Throughout this document, values are a machine-learned model's estimates of what the named functional would produce, not calculations or measurements. Some random noise has been added.

At the ML-predicted HSE level, the binding energy (energy cost of separating the pair) for neutral pair from neutral constituents for S$_\text{i}$–N$_\text{i}$ in zinc-blende SiGe (F$\bar{4}$3m, cubic, alloy with ordered site occupancy) is 1.2 eV.
What does ML-predicted HSE give for the pair binding energy for neutral defects (> 0 is attractive) of interstitial B next to interstitial Mn in 3C-SiC (F-43m)? 1.61 eV.
The ML-predicted r²SCAN value of the segregation energy (best interface site versus semiconductor bulk, negative values favour pile-up) for the ZrH/Si(110) interface with an extra H atom between lattice sites (remark: an idealized interface) is about -1.2 eV.
Method: ML-predicted HSE; property: pairing energy (neutral pair from neutral constituents, energy cost of separating the pair); structure: Fe on Si's site next to Sb on Si's site in zinc-blende SiGe (F-43m, an ordered alloy); value: about 1.64 eV.
